Surrogate-model predictions

Crystal & Space group & Case & Functional & Remark & Result \\
\hline
alpha-quartz O$_{2}$Si & P3$_{2}$21 & P substituting for O paired with a vacant O site & ML-HSE06 & shallow levels aren't counted & (0/-) level's depth below the conduction band minimum 3.29 eV \\
diamond (C) & - & monovacancy paired with interstitial Cl & ML-estimated HSE06 & shallow levels aren't counted & (-/2-) level's depth below the conduction band minimum 0.01 eV \\
zinc-blende Si$_{0.5}$Ge$_{0.5}$ & F$\bar{4}$3m & C substituting for Si paired with interstitial N, ordered alloy & ML-estimated HSE06 & shallow levels aren't counted & (0/-) level's depth below the conduction band minimum 0.48 eV \\
4H-CSi & P6$_{3}$mc & Ag substituting for C paired with a Si-on-C antisite defect & estimated HSE06 & shallow levels aren't counted & (-/2-) level's depth below the conduction band minimum 0.7 eV \\
alpha-Al$_{2}$O$_{3}$ & - & As substituting for Al paired with F substituting for O & estimated HSE06 & shallow levels aren't counted & (3-/4-) level's depth below the conduction band minimum 0.27 eV \\
monoclinic HfO2 & P21/c & P on O's site next to interstitial N & ML-predicted HSE06 & shallow levels aren't counted & (4+/2+) level's depth below the conduction band minimum 3.44 eV \\
alpha-BeO & - & S substituting for O paired with interstitial H & ML-predicted HSE06 & shallow levels aren't counted & (+/-) level's depth below the conduction band minimum 3.9 eV \\
TeZn & - & F substituting for Te paired with Ga substituting for Te & ML-estimated HSE06 & shallow levels aren't counted & (0/-) level's depth below the conduction band minimum 0.12 eV \\
tungstenite (S$_{2}$W) & P6$_{3}$/mmc & Nb substituting for W paired with Si substituting for W & surrogate HSE06 & shallow levels aren't counted & (2-/3-) level's depth below the conduction band minimum 0.23 eV \\
ordered Hf$_{0.5}$Zr$_{0.5}$O$_{2}$ & Pc & zirconium divacancy, ordered alloy & ML-estimated HSE06 & shallow levels aren't counted & (6-/8-) level's depth below the conduction band minimum 3 eV \\
hafnon (HfO$_{4}$Si) & - & interstitial Cl paired with interstitial Ni & ML-estimated HSE06 & shallow levels aren't counted & (+/0) level's depth below the conduction band minimum 3.71 eV \\
sinoite (N$_{2}$OSi$_{2}$) & - & Re substituting for Si paired with interstitial F & surrogate HSE06 & shallow levels aren't counted & (2-/4-) level's depth below the conduction band minimum 0.28 eV \\
beta-N$_{4}$Si$_{3}$ & - & Ga substituting for Si paired with Mg substituting for Si & estimated HSE06 & shallow levels aren't counted & (2-/3-) level's depth below the conduction band minimum 3.31 eV \\
SeZn & - & S substituting for Se paired with interstitial O & surrogate HSE06 & shallow levels aren't counted & (+/0) level's depth below the conduction band minimum 2.41 eV \\
AsGa & - & Be substituting for Ga paired with Mo substituting for Ga & surrogate HSE06 & shallow levels aren't counted & (+/0) level's depth below the conduction band minimum 0.91 eV \\
cubic Y2O3 & Ia-3 & Ge on Y's site next to Ta on Y's site & ML-predicted HSE06 & shallow levels aren't counted & (+/0) level's depth below the conduction band minimum 1.22 eV \\
GaN & - & I substituting for N paired with P substituting for N & estimated HSE06 & shallow levels aren't counted & (2+/0) level's depth below the conduction band minimum 0.31 eV \\
c-In$_{2}$O$_{3}$ & - & interstitial F paired with an O interstitial & estimated HSE06 & shallow levels aren't counted & (0/-) level's depth below the conduction band minimum 1.08 eV \\
rutile GeO2 & P42/mnm & Cd on Ge's site next to a vacancy of Ge & ML-HSE06 & shallow levels aren't counted & (0/-) level's depth below the conduction band minimum 2.37 eV \\
GaP & - & Ta substituting for Ga paired with interstitial Be & ML-HSE06 & shallow levels aren't counted & (0/-) level's depth below the conduction band minimum 0.11 eV \\
monoclinic O$_{2}$Zr & P2$_{1}$/c & vacant O site paired with interstitial Mn & ML-estimated HSE06 & shallow levels aren't counted & (3+/2+) level's depth below the conduction band minimum 2.27 eV \\
β-Ga2O3 & C2/m & Lu on Ga's site next to P on Ga's site & estimated HSE06 & shallow levels aren't counted & (2+/0) level's depth below the conduction band minimum 0.56 eV \\